Machine-learning estimates for known or invented materials.

Compound	Space group	Theory	Imaginary part of the interband dielectric function at 1.25 eV
Ni-Cu-Al compound Ni6CuAl3	P21/m, no. 11	ML-DFT-r2SCAN	30.7
Rb2Ti3Co4AgS10	P4/mmm	ML-DFT-r2SCAN	5.07